NiWSiO6 (P1) | ML-DFT (r2SCAN) | bulk modulus 154 GPa